Surrogate-model predictions

compound, symmetry, case, method, result
corundum (Al₂O₃), -, pair made of Mo on the Al site and an interstitial Be atom, estimated DFT-HSE06, pairing energy for Mo(Al)⁰ + Beᵢ²⁺ → (Mo(Al)–Beᵢ)²⁺ (positive = bound) 0.36 eV
beta-Ga2O3, C2/m, As on Ga's site next to Mg on Ga's site, estimated DFT-HSE06, pairing energy for As(Ga)⁰ + Mg(Ga)⁻ → (As(Ga)–Mg(Ga))⁻ (positive = bound) 0.1 eV
α-quartz SiO₂, "P3₂21, #154", pair made of Na on the Si site and an interstitial K atom, surrogate DFT-HSE06, pairing energy for EF at the VBM (positive = bound) -0.15 eV
A-type La₂O₃, -, pair made of Ge on the La site and Zn on the La site, ML-predicted DFT-HSE06, pairing energy for Ge(La)⁺ + Zn(La)⁰ → (Ge(La)–Zn(La))⁺ (positive = bound) 0.49 eV